Estimated by a model fitted to DFT

Crystal	Method	Remark	Work of separation [J/m^2]
C2/c NdB3O6(10-1) on Pnma LaAsTe(001)	estimated r²SCAN+rVV10	-	0.7
LaZn₅(112̄1) deposited on Ca₃SnO(100)	estimated r²SCAN+rVV10	this method failed a lab check: work of separation	1.15
Ca₂Ta₂O₇(100) deposited on MgTe₂(100)	estimated r²SCAN+rVV10	-	1.05
Pm-3m Ba3SnO(100) on P6/mmm YB2(11-20)	estimated r²SCAN+rVV10	-	1.66
Li₂O(111) deposited on Ge(110)	estimated r²SCAN+rVV10	-	0.35
Au(111)/B-terminated AlB₂(0001) (aluminium diboride type) interface	estimated r²SCAN+rVV10	this method has passed no lab check, and failed one on pairs that react	2.09
TaN(112̄0) [P6̄2m] deposited on AuBr(001)	estimated r²SCAN+rVV10	this method failed a lab check: work of separation	0.29
Zn₂PN₃(100) deposited on ScBO₃(101̄1)	estimated r²SCAN+rVV10	-	1.12
Ccce AuSn4(001) on I41/amd HfSiO4(100)	estimated r²SCAN+rVV10	this method failed a lab check: work of separation	0.57
ScSb(100) deposited on PdGa(110)	estimated r²SCAN+rVV10	-	1.7
Tm(101̄1) deposited on Mg(101̄0)	estimated r²SCAN+rVV10	-	1.89
CaAg(001) deposited on Ba₃As₂O₈(011̄2)	estimated r²SCAN+rVV10	this method failed a lab check: work of separation	1.25
WC(101̄1) deposited on WB₂(101̄2)	estimated r²SCAN+rVV10	-	4.71
F-43m CuI(100) on Pm-3m CsBr(100)	estimated r²SCAN+rVV10	-	0.61
Ir(111)/Y₂Si₂O₇(110) (thortveitite type) interface	estimated r²SCAN+rVV10	this method failed a lab check: a work of adhesion's change between two substrates	1.09
R-3m MoB2(10-11) on Fm-3m Pb(110)	estimated r²SCAN+rVV10	-	2.22
Rh(111) deposited on Ti₅Si₃(0001)	estimated r²SCAN+rVV10	-	5.76
ZnCl₂(110) deposited on TiCoSb(110)	estimated r²SCAN+rVV10	-	0.99
SrGa₄(112) deposited on Ga₄GeO₈(001)	estimated r²SCAN+rVV10	this method failed a lab check: work of separation	1.31
LaGa₂(0001) deposited on ScGe₂(010)	estimated r²SCAN+rVV10	-	2.79
NdZn(100) deposited on Cu₆Sn₅(001)	estimated r²SCAN+rVV10	-	2.54
hexagonal CuAlO₂(101̄0) deposited on Sr₂TiO₄(001)	estimated r²SCAN+rVV10	-	0.61
ScAl₃(100) deposited on FeSe₂(101)	estimated r²SCAN+rVV10	this method failed a lab check: work of separation	2.1
Ir₂P(110) deposited on Bi₂Te₃(0001)	estimated r²SCAN+rVV10	this method failed a lab check: work of separation	1.21
Ge₂ON₂(010) deposited on MgV₂O₆(101̄)	estimated r²SCAN+rVV10	-	1.1
Ti₈Se₃(201̄) deposited on VP(101̄0)	estimated r²SCAN+rVV10	-	4.24
P-3m1 ZrTe2(0001) on I41/a ZrGeO4(001)	estimated r²SCAN+rVV10	this method failed a lab check: work of separation	0.28
PdSi(101) deposited on TaRu(110)	estimated r²SCAN+rVV10	-	3.88
ScBO₃(101̄1) deposited on ZnSnF₆(011̄2)	estimated r²SCAN+rVV10	-	0.73
PdHg(110) deposited on BaMg₂P₂(0001)	estimated r²SCAN+rVV10	this method failed a lab check: work of separation	1.24
Na(100) deposited on TiC(100)	estimated r²SCAN+rVV10	-	0.86
AgInO₂(011̄2) deposited on AgGaS₂(110)	estimated r²SCAN+rVV10	-	0.81